Output of a DFT surrogate for materials that may not exist (not first-principles results)

When the junction between AlGaSb (Al content 6.25%) and InGaSb (In content 37.5%), (001) orientation, at the in-plane lattice constant of GaSb is calculated with ML-HSE06 with spin–orbit coupling (remark: this method failed a lab check), the conduction-band edge of In0.375Ga0.625Sb above that of Al0.0625Ga0.9375Sb is -0.15 eV.
We ran ML-DFT-r2SCAN on LaGa2 on SiGe(110) and found that its energy per unit interface area is 0.49 J m⁻².
We ran ML-DFT-r2SCAN on SrBiNpO6 in #163 and found that its modulus of rigidity is 30.1 GPa.
We ran ML-DFT-r2SCAN on CdZnTe2(110) covered by Ti5Si3 and found that its energy per unit interface area is 0.98 J m⁻².
When double-layer Ti2PTe2 is calculated with ML-r²SCAN+rVV10 (remark: this method failed a lab check), the work of separation is 0.371 J m⁻².
When F migration by the vacancy mechanism in LaF3 in P63/m (charge: -1, path: the easiest) is calculated with ML-r²SCAN on a learned potential's paths, the activation energy for migration is 0.27 eV.
When MgPdCuAu in #216 is calculated with ML-DFT-r2SCAN, the Drude plasma frequency calculated with r2SCAN is 7.66 eV.
We ran ML-r²SCAN+rVV10 on double-layer PbBi2S4 (remark: this method failed a lab check) and found that its work of separation is 0.280 J m⁻².